{"formula": "glassy Al0.65B0.2Ti0.15Ox", "xc": "ML-r²SCAN", "remark": "a learned potential made the glass", "static dielectric constant": 9}
{"formula": "Li2Po2BrClO4", "sg": "#8", "case": "(010) facet, from the bulk band edges", "xc": "ML-HSE06", "ionization potential [eV]": 7.2}
{"formula": "Li4Sc3InSi8O24", "sg": "P2", "xc": "ML-r²SCAN", "mean lattice thermal conductivity with one isotope of each element at 300 K by the Boltzmann equation in r2SCAN [W/(m K)]": 4}
{"formula": "RePdAl2", "sg": "Fmmm", "xc": "ML-r²SCAN", "bulk modulus [GPa]": 198}
{"formula": "PtAuTe4", "sg": "#164", "xc": "ML-r²SCAN", "formation energy [eV/atom]": -0.2}
{"formula": "glassy Sn0.34In0.32Ga0.28Al0.06Ox", "xc": "ML-r²SCAN+rVV10", "remark": "a learned potential made the glass", "density [g/cm³]": 6.2}
{"formula": "LaTaOs4", "sg": "#216", "xc": "ML-r²SCAN, quasi-harmonic to first order", "mean linear thermal expansion at 300 K by r2SCAN [10⁻⁶/K]": 7}
{"formula": "hexagonal PtSn (10-11) contact to cubic BaF2 (111)", "xc": "ML-r²SCAN+rVV10 with HSE06 band edges", "remark": "this method failed a lab check", "electron barrier [eV]": 3.5}